# A fitted model's guesses for known or invented materials (not simulated directly)

compound & method & remark & electron tunneling barrier [eV] \\
\hline
amorphous Y0.6Lu0.4O1.5 on GaN & ML-r2SCAN with hybrid band edges & a learned potential made the glass; this method failed a lab check & 1.3 \\
SiGe3–a-Si0.7Zr0.3O2 interface & ML-r2SCAN with hybrid band edges & a learned potential made the glass; this method failed a lab check & 3.2 \\
4H-SiC–a-Si0.8Ti0.2O2 interface & ML-r2SCAN with hybrid band edges & a learned potential made the glass; this method failed a lab check & 1.5 \\
amorphous GeZnO3 on monolayer WSe2 & ML-r2SCAN with hybrid band edges & a learned potential made the glass; this method failed a lab check & -0.3 \\
GaN–a-ErLaO3 interface & ML-r2SCAN with hybrid band edges & a learned potential made the glass; this method failed a lab check; 4f levels left out & 1.6 \\
monolayer WS2–a-AlPO4 interface & ML-r2SCAN with hybrid band edges & a learned potential made the glass; this method failed a lab check & 2.5 \\
GaN–a-As0.6Al0.4O2.1 interface & ML-r2SCAN with hybrid band edges & a learned potential made the glass; this method failed a lab check & 2.0 \\
amorphous Y0.9Al0.1O1.5 on GaN & ML-r2SCAN with hybrid band edges & a learned potential made the glass; this method failed a lab check & 1.5 \\
4H-SiC–a-Ti0.6Al0.4N1.2 interface & ML-r2SCAN with hybrid band edges & a learned potential made the glass; this method failed a lab check & -0.6 \\
GaN–a-Sn0.5Ta0.5O1.93N0.21 interface & ML-r2SCAN with hybrid band edges & a learned potential made the glass; this method failed a lab check & 0.5 \\
Si3Ge–a-Hf0.6Y0.4O1.8 interface & ML-r2SCAN with hybrid band edges & a learned potential made the glass; this method failed a lab check & 1.9 \\
4H-SiC–a-Si0.8Er0.2O1.9 interface & ML-r2SCAN with hybrid band edges & a learned potential made the glass; this method failed a lab check; 4f levels left out & 2.4 \\
amorphous Sc0.8Ba0.2O1.02N0.25 on GaN & ML-r2SCAN with hybrid band edges & a learned potential made the glass; this method failed a lab check & 1.4 \\
amorphous Mg1O0.73N0.18 on GaN & ML-r2SCAN with hybrid band edges & a learned potential made the glass; this method failed a lab check & 0.1 \\
4H-SiC–a-Nb2Zr2O9 interface & ML-r2SCAN with hybrid band edges & a learned potential made the glass; this method failed a lab check & -0.1 \\
GaN–a-La0.7Ba0.3O1.35 interface & ML-r2SCAN with hybrid band edges & a learned potential made the glass; this method failed a lab check & 1.4 \\
GaN–a-Ho2Ti2O7 interface & ML-r2SCAN with hybrid band edges & a learned potential made the glass; this method failed a lab check; 4f levels left out & 1.0 \\
amorphous P2O5 on 4H-SiC & ML-r2SCAN with hybrid band edges & a learned potential made the glass; this method failed a lab check & 4.7 \\
InGaAs2–a-SiO1.22N0.52 interface & ML-r2SCAN with hybrid band edges & a learned potential made the glass; this method failed a lab check & 4.1 \\
amorphous Zr0.7Dy0.3O1.85 on GaN & ML-r2SCAN with hybrid band edges & a learned potential made the glass; this method failed a lab check; 4f levels left out & 1.4 \\
Ga2AsSb–a-Dy0.8Al0.2O1.09N0.27 interface & ML-r2SCAN with hybrid band edges & a learned potential made the glass; this method failed a lab check; 4f levels left out & 2.1 \\
GaN–a-GeO1.45N0.36 interface & ML-r2SCAN with hybrid band edges & a learned potential made the glass; this method failed a lab check & 0.7 \\
monolayer WSe2–a-BaTiO3 interface & ML-r2SCAN with hybrid band edges & a learned potential made the glass; this method failed a lab check & 2.7 \\
Ge–a-Zr0.7Sr0.3O1.24N0.31 interface & ML-r2SCAN with hybrid band edges & a learned potential made the glass; this method failed a lab check & 2.1 \\
amorphous HfGeO4 on SiGe & ML-r2SCAN with hybrid band edges & a learned potential made the glass; this method failed a lab check & 1.5 \\
InGaSb2–a-Sm0.9Ta0.1O1.6 interface & ML-r2SCAN with hybrid band edges & a learned potential made the glass; this method failed a lab check; 4f levels left out & 2.7 \\
Ge–a-SiO1.22N0.52 interface & ML-r2SCAN with hybrid band edges & a learned potential made the glass; this method failed a lab check & 3.8 \\
monolayer MoS2–a-P2Si2O9 interface & ML-r2SCAN with hybrid band edges & a learned potential made the glass; this method failed a lab check & 2.9 \\
GaAs–a-Sc0.7B0.3O1.5 interface & ML-r2SCAN with hybrid band edges & a learned potential made the glass; this method failed a lab check & 2.4 \\
amorphous Ba2Sc2O5 on GaN & ML-r2SCAN with hybrid band edges & a learned potential made the glass; this method failed a lab check & 1.5 \\
Si–a-Hf2La2O7 interface & ML-r2SCAN with hybrid band edges & a learned potential made the glass; this method failed a lab check & 1.8 \\
GaN–a-Sc0.7Ge0.3O1.65 interface & ML-r2SCAN with hybrid band edges & a learned potential made the glass; this method failed a lab check & 1.7 \\